These calculated values have been blurred a little, so none is exact

At the approximate HSE06 level, the O monovacancy and Si on the Hf sublattice side by side in HfO2 in Pca21 shows a binding energy (positive if they attract) (Si_Hf(-1) + v_O(0) → Si_Hf–v_O(-1)) of 0.75 eV.
According to approximate HSE06, Ca substituting for Al next to a F atom occupying an O site in α-Al2O3 has a neutral binding energy of 7.9 eV.
At the approximate HSE06 level, a nearest-neighbor pair of a vacancy on the carbon site and titanium substituting for silicon in 4H-SiC shows a binding energy evaluated at the valence band's top of 0.97 eV.
At the approximate HSE06 level, a nearest-neighbor pair of platinum at a silicon site and carbon at a silicon site in diamond cubic Si in Fd-3m shows a defect-pair binding energy for C_Si(0) + Pt_Si(0) → C_Si–Pt_Si(0) of 1 eV.